Surrogate-model predictions

When an IrGe (011) [Pnma]/Nb (110) [Im-3m] junction is calculated with surrogate r2SCAN+rVV10, the work of separation W_sep is 4.11 J m⁻².
We ran surrogate r2SCAN+rVV10 on Im-3m Cs(100) on Fm-3m PbS(100) (remark: this method failed a lab check: work of separation) and found that its work of separation W_sep is 0.42 J m⁻².
We ran surrogate r2SCAN+rVV10 on a FeNi3 (100) [Pm-3m]/TaC (100) [Fm-3m] junction and found that its work of separation W_sep is 3.31 J m⁻².
When a Pt (100) [Fm-3m]/CuInS2 (103) [I-42d] junction is calculated with surrogate r2SCAN+rVV10 (remark: this method failed a lab check: work of separation), the work of separation W_sep is 2.51 J m⁻².
We ran surrogate r2SCAN+rVV10 on a ThNi2 (10-10) [P6/mmm]/Pt5Se4 (001) [P2_1/c] junction and found that its work of separation W_sep is 2.71 J m⁻².
We ran surrogate r2SCAN+rVV10 on Ba (110) on a Na2O (111) (antifluorite type) substrate (remark: this method failed a lab check: a work of adhesion's change between two substrates) and found that its work of separation W_sep is 0.42 J m⁻².
We ran surrogate r2SCAN+rVV10 on P63/mmc Ti(10-11) on Im-3m W(111) and found that its work of separation W_sep is 5.61 J m⁻².
We ran surrogate r2SCAN+rVV10 on a Ru5Si3 (110) [Pbam]/CoF2 (100) [P4_2/mnm] junction (remark: this method failed a lab check: work of separation) and found that its work of separation W_sep is 1.07 J m⁻².
We ran surrogate r2SCAN+rVV10 on a ScPd3 (110) [Pm-3m]/Ca3WO6 (001) [P2_1/c] junction (remark: this method failed a lab check: work of separation) and found that its work of separation W_sep is 1.76 J m⁻².
When a KDyS2 (10-11) [R-3m]/CaZn2As2 (0001) [P-3m1] junction is calculated with surrogate r2SCAN+rVV10, the work of separation W_sep is 0.5 J m⁻².
When a ZrSi2 (021) [Cmcm]/Hf (0001) [P6_3/mmc] junction is calculated with surrogate r2SCAN+rVV10, the work of separation W_sep is 3.81 J m⁻².
We ran surrogate r2SCAN+rVV10 on a Nb5B6 (010) [Cmmm]/CsBr (110) [Pm-3m] junction (remark: this method failed a lab check: work of separation) and found that its work of separation W_sep is 0.56 J m⁻².